Approximate values from a learned model (not calculations):

With ML-r2SCAN, we obtain for Ir3VO8 (space group Cmmm) a shear modulus of elasticity of 107 GPa.

With ML-r2SCAN+rVV10, we obtain for Be(0001) on ZnF2(110) (rutile structure) (remark: this method failed a lab check) an interfacial cleavage energy of 0.6 J/m2.